Learned estimates of DFT results for known or invented materials

With ML-r²SCAN, we obtain for Ba2PdAs (Amm2, orthorhombic) an imaginary part of the interband dielectric function at 0.5 eV of 7.0.

Calculations on Zr2TiAl3 (P-4m2, tetragonal) with ML-r²SCAN yield an imaginary part of the interband dielectric function at 0.5 eV of 58.

Calculations on Ta5Sb6 (P63/mcm, hexagonal) with ML-r²SCAN yield an imaginary part of the interband dielectric function at 0.5 eV of 49.

With ML-r²SCAN, we obtain for Ti4Ni2Pd3Au2 (P2/m) an imaginary part of the interband dielectric function at 0.5 eV of 70.

Calculations on CaCo2MnSi2 (Imma) with ML-r²SCAN yield an imaginary part of the interband dielectric function at 0.5 eV of 34.7.

With ML-r²SCAN, we obtain for Sr2EuWO6 (Fm-3m, cubic) an imaginary part of the interband dielectric function at 0.5 eV of 5.4.

With ML-r²SCAN, we obtain for NiAg8 (I4/mmm, tetragonal) an imaginary part of the interband dielectric function at 0.5 eV of 67.

Calculations on La2Ir3GaSn4 (P-4m2, tetragonal) with ML-r²SCAN yield an imaginary part of the interband dielectric function at 0.5 eV of 59.

Calculations on La4GaSe2S (P2/m, monoclinic) with ML-r²SCAN+rVV10 yield an imaginary part of the interband dielectric function at 0.5 eV of 30.4.

With ML-r²SCAN, we obtain for MgPdRuSn (P4/mmm, tetragonal) an imaginary part of the interband dielectric function at 0.5 eV of 32.8.

With ML-r²SCAN, we obtain for Sc4MgAuAl2 (R-3m, rhombohedral) an imaginary part of the interband dielectric function at 0.5 eV of 35.9.

Calculations on AlGa3Ag4Pd4Pt4 (R3) with ML-r²SCAN yield an imaginary part of the interband dielectric function at 0.5 eV of 81.

With ML-r²SCAN, we obtain for Ce2Sc4In5Fe4Pt5 (P4/mmm) an imaginary part of the interband dielectric function at 0.5 eV of 74.

Calculations on Mo12Ge3Rh (Pmmm, orthorhombic) with ML-r²SCAN yield an imaginary part of the interband dielectric function at 0.5 eV of 100.

Calculations on Sc2Ta4TiMn5Pd2 (R3m) with ML-r²SCAN yield an imaginary part of the interband dielectric function at 0.5 eV of 71.

With ML-r²SCAN, we obtain for Au3TaSb2 (P-1, triclinic) an imaginary part of the interband dielectric function at 0.5 eV of 63.